Values estimated by a neural network for materials that may not exist.

* Si with an a-HfTiO4 overlayer: ML-r2SCAN with hybrid band edges (remark: a learned potential made the glass; this method failed a lab check) electron injection barrier 0.50 eV
* amorphous Ga0.8Hf0.2O1.6 on Si: ML-r2SCAN with hybrid band edges (remark: a learned potential made the glass; this method failed a lab check) electron injection barrier -0.08 eV
* Ga2AsP with an a-Y0.7Hf0.3O1.41N0.16 overlayer: ML-r2SCAN with hybrid band edges (remark: a learned potential made the glass; this method failed a lab check) electron injection barrier 1.41 eV
* amorphous Zr0.8Mg0.2O1.8 on Si3Ge: ML-r2SCAN with hybrid band edges (remark: a learned potential made the glass; this method failed a lab check) electron injection barrier 1.55 eV
* GaN with an a-Ti0.6In0.4O1.8 overlayer: ML-r2SCAN with hybrid band edges (remark: a learned potential made the glass; this method failed a lab check) electron injection barrier 0.39 eV
* amorphous Ca0.9Ti0.1Te1.1 on Ge: ML-r2SCAN with hybrid band edges (remark: a learned potential made the glass; this method failed a lab check) electron injection barrier 1.91 eV
* 4H-SiC with an a-Al0.9Si0.1O1.55 overlayer: ML-r2SCAN with hybrid band edges (remark: a learned potential made the glass; this method failed a lab check) electron injection barrier 1.12 eV
* 4H-SiC with an a-Nb0.8Ti0.2O2.4 overlayer: ML-r2SCAN with hybrid band edges (remark: a learned potential made the glass; this method failed a lab check) electron injection barrier -0.20 eV
* monolayer WS2 with an a-Be0.8Ti0.2O1.2 overlayer: ML-r2SCAN with hybrid band edges (remark: a learned potential made the glass; this method failed a lab check) electron injection barrier 1.68 eV
* GaN with an a-Si0.8Dy0.2O1.9 overlayer: ML-r2SCAN with hybrid band edges (remark: a learned potential made the glass; this method failed a lab check; 4f levels left out) electron injection barrier 3.54 eV
* Ga2AsP with an a-Si0.6Sr0.4O1.6 overlayer: ML-r2SCAN with hybrid band edges (remark: a learned potential made the glass; this method failed a lab check) electron injection barrier 2.31 eV
* Ge with an a-Al0.8Zr0.2O1.37N0.15 overlayer: ML-r2SCAN with hybrid band edges (remark: a learned potential made the glass; this method failed a lab check) electron injection barrier 2.54 eV
* 4H-SiC with an a-Hf0.9Zr0.1O1.71N0.19 overlayer: ML-r2SCAN with hybrid band edges (remark: a learned potential made the glass; this method failed a lab check) electron injection barrier 0.56 eV
* 4H-SiC with an a-Zn0.7Sm0.3O1.15 overlayer: ML-r2SCAN with hybrid band edges (remark: a learned potential made the glass; this method failed a lab check; 4f levels left out) electron injection barrier -1.30 eV
* Ge7Sn with an a-Sr0.7Si0.3O1.3 overlayer: ML-r2SCAN with hybrid band edges (remark: a learned potential made the glass; this method failed a lab check) electron injection barrier 3.02 eV
* GaN with an a-Be0.6Mg0.4O1.37N0.15 overlayer: ML-r2SCAN with hybrid band edges (remark: a learned potential made the glass; this method failed a lab check) electron injection barrier 2.24 eV
* amorphous P0.8Ga0.2O1.67N0.42 on GaN: ML-r2SCAN with hybrid band edges (remark: a learned potential made the glass; this method failed a lab check) electron injection barrier 3.86 eV
* Si with an a-Nb0.8Hf0.2O2.4 overlayer: ML-r2SCAN with hybrid band edges (remark: a learned potential made the glass; this method failed a lab check) electron injection barrier 0.28 eV
* SiGe with an a-Hf0.7Si0.3O1.71N0.19 overlayer: ML-r2SCAN with hybrid band edges (remark: a learned potential made the glass; this method failed a lab check) electron injection barrier 2.12 eV
* SiGe with an a-Be0.6Zr0.4O1.4 overlayer: ML-r2SCAN with hybrid band edges (remark: a learned potential made the glass; this method failed a lab check) electron injection barrier 2.16 eV
* Ge with an a-Be0.7Sr0.3O1.65 overlayer: ML-r2SCAN with hybrid band edges (remark: a learned potential made the glass; this method failed a lab check) electron injection barrier 3.29 eV
* amorphous Si2Y2O7 on Ga2AsP: ML-r2SCAN with hybrid band edges (remark: a learned potential made the glass; this method failed a lab check) electron injection barrier 2.33 eV
* 4H-SiC with an a-B0.9Sr0.1O1.45 overlayer: ML-r2SCAN with hybrid band edges (remark: a learned potential made the glass; this method failed a lab check) electron injection barrier 2.88 eV
* amorphous Tb1O0.91N0.39 on GaN: ML-r2SCAN with hybrid band edges (remark: a learned potential made the glass; this method failed a lab check; 4f levels left out) electron injection barrier 0.71 eV
* amorphous Si0.9Nb0.1O1.49N0.37 on monolayer MoS2: ML-r2SCAN with hybrid band edges (remark: a learned potential made the glass; this method failed a lab check) electron injection barrier 1.93 eV
* monolayer WSe2 with an a-Hf0.7Si0.3O2 overlayer: ML-r2SCAN with hybrid band edges (remark: a learned potential made the glass; this method failed a lab check) electron injection barrier 1.59 eV
* 4H-SiC with an a-Tm0.9Ti0.1O1.55 overlayer: ML-r2SCAN with hybrid band edges (remark: a learned potential made the glass; this method failed a lab check; 4f levels left out) electron injection barrier 0.17 eV
* monolayer MoS2 with an a-Hf0.6Ba0.4O1.6 overlayer: ML-r2SCAN with hybrid band edges (remark: a learned potential made the glass; this method failed a lab check) electron injection barrier 3.44 eV
* monolayer WSe2 with an a-B2Ge2O7 overlayer: ML-r2SCAN with hybrid band edges (remark: a learned potential made the glass; this method failed a lab check) electron injection barrier 1.14 eV
* 4H-SiC with an a-Ti0.7Si0.3O1.22N0.52 overlayer: ML-r2SCAN with hybrid band edges (remark: a learned potential made the glass; this method failed a lab check) electron injection barrier -0.28 eV
* InGaAs2 with an a-Al0.5Hf0.5O1.27N0.32 overlayer: ML-r2SCAN with hybrid band edges (remark: a learned potential made the glass; this method failed a lab check) electron injection barrier 2.64 eV
* amorphous Nb0.5Zr0.5O1.37N0.59 on monolayer WS2: ML-r2SCAN with hybrid band edges (remark: a learned potential made the glass; this method failed a lab check) electron injection barrier 0.11 eV